Estimates for ideal, clean interfaces

crystal, functional, remark, result
rhombohedral B6As(01-12) covered by hexagonal NbSe2(0001), estimated r2SCAN+rVV10, this method failed a lab check: work of separation, ideal work of separation (W_sep) 1.3 J/m²
PbWO4(101)–Ga(010) interface, estimated r2SCAN+rVV10, this method failed a lab check: a work of adhesion's change between two substrates, separation work 0.5 J/m²
TaN-terminated Ta2N(10−11)–Co(0001) interface, estimated r2SCAN+rVV10, "this method has passed no lab check, and failed one on pairs that react", separation work 3.2 J/m²
cubic BeSe(111)A covered by hexagonal CuS(0001), estimated r2SCAN+rVV10, this method failed a lab check: work of separation, ideal work of separation (W_sep) 1.1 J/m²
Im-3m K(100) on P6/mmm TaB2(0001), estimated r2SCAN+rVV10, -, ideal work of separation (W_sep) 1.5 J/m²
cubic ScAs(100) covered by orthorhombic ZrPtGe(001), estimated r2SCAN+rVV10, -, ideal work of separation (W_sep) 1.9 J/m²
trigonal Nd2O2Se(0001) covered by cubic Mg2Sn(111), estimated r2SCAN+rVV10, -, ideal work of separation (W_sep) 0.9 J/m²
orthorhombic IrGe(011) covered by tetragonal YB4(100), estimated r2SCAN+rVV10, -, ideal work of separation (W_sep) 2.5 J/m²
orthorhombic ZrSi(001) covered by bcc Ta(110), estimated r2SCAN+rVV10, -, ideal work of separation (W_sep) 3.6 J/m²
orthorhombic Sr2Sn(001) covered by Pu2C3-type Y2C3(100), estimated r2SCAN+rVV10, this method failed a lab check: work of separation, ideal work of separation (W_sep) 1.1 J/m²
L21 Co2FeAl(111) covered by trigonal Ni2In3(0001), estimated r2SCAN+rVV10, -, ideal work of separation (W_sep) 2.9 J/m²
tetragonal FePt(001) covered by bcc W(100), estimated r2SCAN+rVV10, -, ideal work of separation (W_sep) 5.6 J/m²
P43212 ZnP2(001) on Cmcm TlI(001), estimated r2SCAN+rVV10, -, ideal work of separation (W_sep) 0.6 J/m²
TiSi2(021) [Cmcm] covered by cubic Ir(111), estimated r2SCAN+rVV10, -, ideal work of separation (W_sep) 4.6 J/m²
tetragonal BaTiO3(110) covered by cubic TiIr3(100), estimated r2SCAN+rVV10, this method failed a lab check: work of separation, ideal work of separation (W_sep) 2 J/m²
cubic CdTe(100) covered by tetragonal ZrAl3(001), estimated r2SCAN+rVV10, this method failed a lab check: work of separation, ideal work of separation (W_sep) 1.2 J/m²